{"formula": "R-3c AlF3(0001)/Fd-3m Ge(100) stack", "xc": "ML-r2SCAN+rVV10 with HSE06 band edges", "barrier height for holes going from AlF3 to Ge [eV]": -7.13}
{"formula": "GaNbO2", "sg": "Pm", "xc": "ML-r²SCAN", "formation energy per atom [eV per atom]": -2.04}
{"formula": "Al2LiPS2", "sg": "I-4m2", "xc": "ML-rev-vdW-DF2", "estimated band-gap energy [eV]": 2.11}
{"formula": "amorphous tellurium tungsten niobium tantalum oxide (W/(Te+W+Nb+Ta) = 0.21, Nb/(Te+W+Nb+Ta) = 0.19, Ta/(Te+W+Nb+Ta) = 0.17)", "xc": "ML-r2SCAN+rVV10", "remark": "a learned potential made the glass", "density (d) [g/cm³]": 5.78}
{"formula": "amorphous silicon zirconium lanthanum oxide (Zr/(Si+Zr+La) = 0.35, La/(Si+Zr+La) = 0.14)", "xc": "ML-r2SCAN+rVV10", "remark": "a learned potential made the glass", "formation energy per atom [eV per atom]": -3.32}
{"formula": "R-3m Ge4As2Te7(0001) on Pnma CaTiO3(001)", "xc": "ML-r2SCAN+rVV10 with HSE06 band edges", "barrier height for holes going from Ge4As2Te7 to CaTiO3 [eV]": 2.76}
{"formula": "Mo2HfC3", "sg": "Immm", "case": "(0 1 3)-oriented surface", "xc": "ML-r2SCAN+rVV10", "E_surf [J/m^2]": 2.38}
{"formula": "Pm-3n V3Sn(100) on P-42m AgIn5Se8(001)", "xc": "ML-r2SCAN+rVV10 with HSE06 band edges", "remark": "this method failed a lab check", "E_c − E_F at the interface [eV]": 0.65}
{"formula": "InAs/In0.375Al0.5Ga0.125As on AlAs0.9375P0.0625(001)", "xc": "ML-HSE06+SOC", "remark": "this method failed a lab check", "barrier height for electrons going from InAs to In0.375Al0.5Ga0.125As [eV]": 0.77}
{"formula": "Hf3CBi", "sg": "Pm-3m", "xc": "ML-r²SCAN", "α_V/3 at 300 K [10⁻⁶/K]": 8.9}
{"formula": "MoBi3Nb4LiO18", "sg": "P2_1/m", "xc": "ML-r²SCAN", "formation energy per atom [eV per atom]": -2.34}
{"formula": "ZrO2/YCo interface, with 7 O/nm² at the interface", "xc": "ML-r²SCAN", "remark": "a learned potential made the glass", "work of adhesion W_ad for rigid separation [J/m^2]": 3.53}